Machine-learning estimates, not calculations

LaGaO<sub>3</sub>(010) (orthorhombic perovskite type)–CuZn(110) interface by ML-r2SCAN+rVV10 (remark: this method failed a lab check: a work of adhesion's change between two substrates) → interfacial work of separation 1.77 J/m2
TiO2-ended BaTiO<sub>3</sub>(001) (cubic perovskite type)–Sr(111) interface by ML-r2SCAN+rVV10 (remark: this method failed a lab check: a work of adhesion's change between two substrates) → interfacial work of separation 2.35 J/m2
I4/m Ta4N5(001) on P-4m2 HgCdTe2(001) [zincblende (100)] by ML-r2SCAN+rVV10 (remark: this method failed a lab check: work of separation) → interfacial work of separation 1.05 J/m2
Pnma Ca<sub>2</sub>SiO<sub>4</sub>(100) covered by Fm-3m Au(100) by ML-r2SCAN+rVV10 (remark: this method failed a lab check: work of separation) → interfacial work of separation 0.73 J/m2
Fm-3m Ag(111) on P-6m2 WC(10-11) by ML-r2SCAN+rVV10 → interfacial work of separation 2.7 J/m2
Pm-3m YAg(100) covered by P4<sub>1</sub>32 Ta<sub>3</sub>Al<sub>2</sub>C(100) by ML-r2SCAN+rVV10 → interfacial work of separation 3.45 J/m2
P6<sub>3</sub>/mcm Zr<sub>5</sub>Si<sub>3</sub>(10-10) covered by Pm-3m HoHg(100) by ML-r2SCAN+rVV10 → interfacial work of separation 3.02 J/m2
Fd-3m LaRu<sub>2</sub>(110) covered by Fm-3m Pd(110) by ML-r2SCAN+rVV10 → interfacial work of separation 4.48 J/m2
Pm-3m LaPb3(100) on Fm-3m Co2MnGa(111) by ML-r2SCAN+rVV10 → interfacial work of separation 2.68 J/m2
Fm-3m LiF(100) on Pm-3m KMgH3(100) by ML-r2SCAN+rVV10 → interfacial work of separation 0.2 J/m2
P4/mmm BaNb<sub>7</sub>O<sub>9</sub>(001) covered by Pm-3m FeCo(110) by ML-r2SCAN+rVV10 → interfacial work of separation 1.94 J/m2
I4/mcm Ba<sub>3</sub>SiO<sub>5</sub>(001) covered by Fm-3m Rh(100) by ML-r2SCAN+rVV10 (remark: this method failed a lab check: work of separation) → interfacial work of separation 1.32 J/m2
I4/mcm Zr<sub>2</sub>Ni(110) covered by P6<sub>3</sub>/mmc ZrNi<sub>3</sub>(0001) by ML-r2SCAN+rVV10 → interfacial work of separation 4.57 J/m2
R-3m NaInS2(10-14) on R-3m NaInSe2(01-12) by ML-r2SCAN+rVV10 → interfacial work of separation 0.31 J/m2
Cmc2<sub>1</sub> BaZnF<sub>4</sub>(110) covered by P6<sub>3</sub>/mmc Be(0001) by ML-r2SCAN+rVV10 (remark: this method failed a lab check: work of separation) → interfacial work of separation 0.78 J/m2
P-62m TaN(11-20) on Fm-3m HoS(100) by ML-r2SCAN+rVV10 → interfacial work of separation 1.9 J/m2
Pm-3m Pd3Sn(100) on P4/nmm SmSF(001) by ML-r2SCAN+rVV10 (remark: this method failed a lab check: work of separation) → interfacial work of separation 1.82 J/m2
Pmmn Cu<sub>3</sub>Al(100) covered by P4/mbm Nb<sub>3</sub>B<sub>2</sub>(110) by ML-r2SCAN+rVV10 → interfacial work of separation 3.74 J/m2
Cmcm Nb<sub>2</sub>B<sub>3</sub>(010) covered by Fm-3m Pb(100) by ML-r2SCAN+rVV10 → interfacial work of separation 2.44 J/m2
Cmcm Pd<sub>3</sub>Te<sub>2</sub>(021) covered by P4/mbm YB<sub>4</sub>(110) by ML-r2SCAN+rVV10 → interfacial work of separation 2.9 J/m2
I4/mmm Pt2Si(101) on F-43m BeS(100) by ML-r2SCAN+rVV10 (remark: this method failed a lab check: work of separation) → interfacial work of separation 1.29 J/m2
Pm-3m BaSnO<sub>3</sub>(110) covered by Pnnm FeSe<sub>2</sub>(101) by ML-r2SCAN+rVV10 → interfacial work of separation 1.23 J/m2
P-3m1 TiSe<sub>2</sub>(0001) covered by Pmmn Cu<sub>3</sub>Al(021) by ML-r2SCAN+rVV10 → interfacial work of separation 0.96 J/m2
Aem2 Bi<sub>2</sub>TeO<sub>5</sub>(100) covered by P6<sub>3</sub>/mmc Ti(10-11) by ML-r2SCAN+rVV10 (remark: this method failed a lab check: work of separation) → interfacial work of separation 5.17 J/m2